Estimates from a network trained on simulations for materials that may not exist.

We ran ML-DD-r²SCANH with spin-orbit coupling on tungsten dinitride (P-6m2) and found that its excess of the least direct gap over the band gap by DD-r2SCANH is 0.299 eV.
We ran ML-DD-r²SCANH with spin-orbit coupling on AgRhSnS₄ (Imma) and found that its excess of the least direct gap over the band gap by DD-r2SCANH is 0.054 eV.
We ran ML-DD-r²SCANH with spin-orbit coupling on Ba2ZnAsP (Cmc21) and found that its excess of the least direct gap over the band gap by DD-r2SCANH is 0.035 eV.
When Ba₂SF₂ (I-42d) is calculated with ML-DD-r²SCANH with spin-orbit coupling, the excess of the least direct gap over the band gap by DD-r2SCANH is 0.010 eV.
We ran ML-DD-r²SCANH on melilite-type Ca₂BeSi₂O₇ and found that its excess of the least direct gap over the band gap by DD-r2SCANH is 0.146 eV.
We ran ML-DD-r²SCANH with spin-orbit coupling on Ga2PoSe2 (I41md) and found that its excess of the least direct gap over the band gap by DD-r2SCANH is 0.028 eV.
When Rb₂ScReN₄ (Pmn2₁) is calculated with ML-DD-r²SCANH with spin-orbit coupling, the excess of the least direct gap over the band gap by DD-r2SCANH is 0.029 eV.
We ran ML-DD-r²SCANH with spin-orbit coupling on Cs₃RhH₆ (Fm-3m) and found that its excess of the least direct gap over the band gap by DD-r2SCANH is 0.017 eV.
We ran ML-DD-r²SCANH with spin-orbit coupling on Cd₃Si₈C₁₉N₁₉O₈F₉ (Pmm2) and found that its excess of the least direct gap over the band gap by DD-r2SCANH is 0.035 eV.
When Rb₂Cu₂ZrS₄ (P4₂/mcm) is calculated with ML-DD-r²SCANH with spin-orbit coupling, the excess of the least direct gap over the band gap by DD-r2SCANH is 0.208 eV.
We ran ML-DD-r²SCANH with spin-orbit coupling on germanium monoxide (P6₃/mmc) and found that its excess of the least direct gap over the band gap by DD-r2SCANH is 0.431 eV.
When CaRh₂S₄ (Fd-3m) is calculated with ML-DD-r²SCANH with spin-orbit coupling, the excess of the least direct gap over the band gap by DD-r2SCANH is 0.046 eV.
We ran ML-DD-r²SCANH on RbCeTe₂ (Fd-3m) and found that its excess of the least direct gap over the band gap by DD-r2SCANH is 0.023 eV.
When KGa₆BiS₁₀ (R-3m) is calculated with ML-DD-r²SCANH with spin-orbit coupling, the excess of the least direct gap over the band gap by DD-r2SCANH is 0.144 eV.
We ran ML-DD-r²SCANH on potassium fluoride (P6₃/mmc) and found that its excess of the least direct gap over the band gap by DD-r2SCANH is 0.000 eV.
We ran ML-DD-r²SCANH with spin-orbit coupling on YCu₃S₃ (P-31m) and found that its excess of the least direct gap over the band gap by DD-r2SCANH is 0.375 eV.
We ran ML-DD-r²SCANH with spin-orbit coupling on Zn₄AlPSe₄ (I-4) and found that its excess of the least direct gap over the band gap by DD-r2SCANH is 0.000 eV.
We ran ML-DD-r²SCANH with spin-orbit coupling on Fr3Cs12K8RbAs8 (Pm) and found that its excess of the least direct gap over the band gap by DD-r2SCANH is 0.046 eV.
We ran ML-DD-r²SCANH with spin-orbit coupling on In₈Te₁₂S₃ (C2/c) and found that its excess of the least direct gap over the band gap by DD-r2SCANH is 0.052 eV.
When Ca₃SnSe₄ (Pmmm) is calculated with ML-DD-r²SCANH with spin-orbit coupling, the excess of the least direct gap over the band gap by DD-r2SCANH is 0.007 eV.
We ran ML-DD-r²SCANH with spin-orbit coupling on Cs₂CuNbS₄ (P-3) and found that its excess of the least direct gap over the band gap by DD-r2SCANH is 0.119 eV.
When CsNa₂Dy₃H₈F₂₀ (Pm) is calculated with ML-DD-r²SCANH with spin-orbit coupling (remark: 4f levels left out), the excess of the least direct gap over the band gap by DD-r2SCANH is 0.001 eV.
We ran ML-DD-r²SCANH with spin-orbit coupling on FeGa₂Al (P4₂/m) and found that its excess of the least direct gap over the band gap by DD-r2SCANH is 0.332 eV.
When K₂MgZnF₆ (P4/mmm) is calculated with ML-DD-r²SCANH with spin-orbit coupling, the excess of the least direct gap over the band gap by DD-r2SCANH is 0.717 eV.
When ZnAl₂SnP₄ (I-42m) is calculated with ML-DD-r²SCANH, the excess of the least direct gap over the band gap by DD-r2SCANH is 0.128 eV.
When K2NaAlP2 (P21/c) is calculated with ML-DD-r²SCANH with spin-orbit coupling, the excess of the least direct gap over the band gap by DD-r2SCANH is 0.027 eV.
We ran ML-DD-r²SCANH with spin-orbit coupling on Mg₄ZnTe₅ (I-4) and found that its excess of the least direct gap over the band gap by DD-r2SCANH is 0.001 eV.
When CsSi₃As₃ (Pnma) is calculated with ML-DD-r²SCANH with spin-orbit coupling, the excess of the least direct gap over the band gap by DD-r2SCANH is 0.036 eV.
We ran ML-DD-r²SCANH with spin-orbit coupling on CaZn₂Se₃ (Imm2) and found that its excess of the least direct gap over the band gap by DD-r2SCANH is 0.005 eV.
We ran ML-DD-r²SCANH with spin-orbit coupling on SrMg₂As₂ (P-3m1) and found that its excess of the least direct gap over the band gap by DD-r2SCANH is 0.514 eV.
When Ta₃Nb₂Cd₈GeN₁₅ (C2) is calculated with ML-DD-r²SCANH with spin-orbit coupling, the excess of the least direct gap over the band gap by DD-r2SCANH is 0.194 eV.